Compound & Space group & System & Functional & Remark & Result \\
\hline
CuGeAsS & R3m & interstitial H, in the growth that favours it most & ML-r2SCAN with HSE06 band edges & further charges may be stable & formation energy with the Fermi level at midgap 1.57 eV \\
AlIrFeZr & F-43m, #216 & C$_\text{i}$ center, in the growth that favours it most & ML-r2SCAN with HSE06 band edges & further charges may be stable & formation energy with the Fermi level at midgap 4.06 eV \\
GaPO$_4$ & I4$_1$/amd, #141 & V$_\text{O}$ center, in the growth that favours it most & ML-r2SCAN with HSE06 band edges & further charges may be stable & formation energy with the Fermi level at midgap 1.39 eV \\
In2Te3 & I41md & Sb on Te's site, in the growth that favours it most & ML-r2SCAN+rVV10 with HSE06 band edges & further charges may be stable & formation energy with the Fermi level at midgap 1.05 eV \\
SrTe2F10 & C2/c & Li on Sr's site, in the growth that favours it most & ML-r2SCAN+rVV10 with HSE06 band edges & further charges may be stable & formation energy with the Fermi level at midgap 0.16 eV \\
columbite-type V$_2$ZnO$_6$ & - & v$_\text{Zn}$ center, in the growth that favours it most & ML-r2SCAN with HSE06 band edges & further charges may be stable & formation energy with the Fermi level at midgap 2.23 eV \\
AlBiS$_3$ & P2$_1$/m, #11 & Er$_\text{Bi}$ center, in the growth that favours it most & ML-r2SCAN+rVV10 with HSE06 band edges & further charges may be stable & formation energy with the Fermi level at midgap 0.20 eV \\
BaCa(CO3)2 & P21/m & Li on Ca's site, in the growth that favours it most & ML-r2SCAN with HSE06 band edges & further charges may be stable & formation energy with the Fermi level at midgap -0.76 eV \\
Ir$_2$S$_3$ & Fddd, #70 & F$_\text{S}$ center & an ML model of the study of a defect (r2SCAN, against HSE06's band edges) & further charges may be stable & mid-gap defect formation energy in the most favourable chemical-potential limit 1.52 eV \\
Al$_2$CdSe$_4$ & P2$_1$2$_1$2$_1$, #19 & V$_\text{Cd}$ center, in the growth that favours it most & ML-r2SCAN+rVV10 with HSE06 band edges & further charges may be stable & formation energy with the Fermi level at midgap 0.85 eV \\
VK$_3$O$_3$S & P2$_1$/m, #11 & Ba$_\text{K}$ center, in the growth that favours it most & ML-r2SCAN with HSE06 band edges & further charges may be stable & formation energy with the Fermi level at midgap -0.34 eV \\
Mg3YN3 & P4/mmm & S on N's site, in the growth that favours it most & ML-r2SCAN with HSE06 band edges & further charges may be stable & formation energy with the Fermi level at midgap 0.49 eV \\
ZrCO$_4$ & C2, #5 & F$_\text{O}$ center, in the growth that favours it most & ML-r2SCAN with HSE06 band edges & further charges may be stable & formation energy with the Fermi level at midgap 0.70 eV \\
TaScO$_4$ & Cmc2$_1$, #36 & N$_\text{O}$ center, in the growth that favours it most & ML-r2SCAN with HSE06 band edges & further charges may be stable & formation energy with the Fermi level at midgap 1.82 eV \\
NaZnPO4 & P21/c & Li on Zn's site, in the growth that favours it most & ML-r2SCAN with HSE06 band edges & further charges may be stable & formation energy with the Fermi level at midgap 0.27 eV \\
Li$_3$SbO$_3$ & I-43m, #217 & Sb$_\text{Li}$ center, in the growth that favours it most & ML-r2SCAN with HSE06 band edges & further charges may be stable & formation energy with the Fermi level at midgap 2.71 eV \\